Surrogate-model predictions

With estimated HSE06, we obtain for a Li dopant on a Hf site complexed with H in an interstitial position in monoclinic HfO2 a binding energy (positive if they attract) (between neutral defects) of 5.42 eV.